Surrogate-model predictions

## In<sub>2</sub>S<sub>3</sub>(001) on top of PrN(100)
ML-predicted r2SCAN+rVV10 results
work of separation: 0.96 J/m²

## TiIr<sub>3</sub>(111) on top of LiTl(110)
ML-predicted r2SCAN+rVV10 results
work of separation: 2.87 J/m²

## Ru(10-11) on top of Nb<sub>5</sub>N<sub>6</sub>(0001)
ML-predicted r2SCAN+rVV10 results
work of separation: 2.84 J/m²

## Cmmm BiTi8O7(010) on R-3m Ba3Nb2O8(01-12)
ML-predicted r2SCAN+rVV10 results
remark: this method failed a lab check: work of separation
work of separation: 0.96 J/m²

## F-43m YNiSb(110) on P42/mnm ZnF2(100)
ML-predicted r2SCAN+rVV10 results
work of separation: 1.62 J/m²

## Ru<sub>2</sub>Si(010) on top of NbB(001)
ML-predicted r2SCAN+rVV10 results
work of separation: 4.68 J/m²

## ZrMo<sub>2</sub>O<sub>8</sub>(20-1) on top of Rb<sub>2</sub>Se<sub>3</sub>(110)
ML-predicted r2SCAN+rVV10 results
work of separation: 0.7 J/m²

## V(111) on top of Bi<sub>4</sub>Se<sub>3</sub>(0001)
ML-predicted r2SCAN+rVV10 results
work of separation: 2.9 J/m²

## AuSn(10-10) on top of Cu<sub>3</sub>Sn(021)
ML-predicted r2SCAN+rVV10 results
work of separation: 1.77 J/m²

## I4/mmm TiGa3(001) on P-62m TaN(10-11)
ML-predicted r2SCAN+rVV10 results
work of separation: 3.25 J/m²

## rhombohedral Ga<sub>2</sub>O<sub>3</sub>(0001) on top of SnSe<sub>2</sub>(0001)
ML-predicted r2SCAN+rVV10 results
work of separation: 0.35 J/m²

## TiRe(111) on top of TiTc(111)
ML-predicted r2SCAN+rVV10 results
work of separation: 8.31 J/m²

## Fm-3m HoS(100) on P63/mmc Zn(0001)
ML-predicted r2SCAN+rVV10 results
work of separation: 1.2 J/m²

## ferroelectric orthorhombic HfO<sub>2</sub>(100) on top of Ag<sub>2</sub>BaSnS<sub>4</sub>(001)
ML-predicted r2SCAN+rVV10 results
work of separation: 0.64 J/m²

## Ga<sub>2</sub>Te<sub>5</sub>(100) on top of GaAs(111)A
ML-predicted r2SCAN+rVV10 results
work of separation: 0.73 J/m²

## Cu(111) on top of InGaZnO<sub>4</sub>(11-20)
ML-predicted r2SCAN+rVV10 results
remark: this method failed a lab check: work of separation
work of separation: 1.45 J/m²

## Co<sub>2</sub>MnGe(111) on top of W<sub>2</sub>C(010)
ML-predicted r2SCAN+rVV10 results
work of separation: 5.21 J/m²

## P4/nmm HfSiS(001) on Cmcm YSi(111)
ML-predicted r2SCAN+rVV10 results
work of separation: 0.9 J/m²

## La<sub>2</sub>O<sub>2</sub>S(0001) on top of GaAs(111)A
ML-predicted r2SCAN+rVV10 results
work of separation: 1.2 J/m²

## MgAg(111) on top of Sc<sub>2</sub>O<sub>2</sub>S(0001)
ML-predicted r2SCAN+rVV10 results
remark: this method failed a lab check: work of separation
work of separation: 0.82 J/m²

## TbMg(111) on top of BeS(110)
ML-predicted r2SCAN+rVV10 results
remark: this method failed a lab check: work of separation
work of separation: 1.26 J/m²

## P-3m1 Zr5Te6(11-20) on Ama2 Sr2GeSe4(010)
ML-predicted r2SCAN+rVV10 results
remark: this method failed a lab check: work of separation
work of separation: 0.68 J/m²

## Cr<sub>2</sub>AlC(0001) on top of CoGe(110)
ML-predicted r2SCAN+rVV10 results
work of separation: 4.43 J/m²

## R-3m Bi(01-12) on R-3m RbHoSe2(10-14)
ML-predicted r2SCAN+rVV10 results
remark: this method failed a lab check: work of separation
work of separation: 0.38 J/m²